Within ML-r2SCAN, Rh9In2Ge in P4/mmm is found to have an rms band velocity at the Fermi level of 3.6 ×10⁵ m/s.
Within ML-r2SCAN+U and HSE06, Eu2MnSiGeO7 in P-1 is found to have an ionic dielectric constant of 9.
Within ML-r2SCAN+rVV10, (C8H14N2)I2 in Pna2_1 is found to have a bandgap pressure coefficient αP of -26 meV/GPa.
CuMoO4 in P21 was studied in ML-r2SCAN+U and HSE06, where its piezoelectric stress coefficient e33 maximized over crystal orientation equals 0.8 C/m2.
Within ML-r2SCAN, V3Lu2S in P6_3/mmc is found to have an interband contribution to ε2 at 1.25 eV of 28.
Lu2Te3O12 in Pbcn was studied in ML-r2SCAN + SOC, where its spin-orbit-induced spin splitting in the valence band equals 0.0 meV.
Ti8V2Ir in C2/m was studied in ML-r2SCAN, where its elastic tensor component C13 equals 87 GPa.
Within ML-r2SCAN+rVV10 shifted to the HSE06 gap, K2ZnTe2 in Ibam is found to have an index of refraction at 589 nm of 2.4.
Within ML-r2SCAN+rVV10, BaMg2Bi2(0001) [P-3m1] on a CaSnF6(11-20) [R-3] substrate is found to have an interface dipole Δ of -0.3 eV.
Within ML-r2SCAN + SOC, Cd3PCl3 in Pm-3m is found to have a linear spin-splitting coefficient for holes of 0.000 eV Å.
Within ML-r2SCAN, MgPdIr2 in P4/mmm is found to have a density of states at the Fermi energy including spin-orbit interaction of 0.9 per eV per atom.
Within ML-r2SCAN + SOC, Y2ScSbO7 in Imma is found to have a r2SCAN+SOC band gap of 3.7 eV.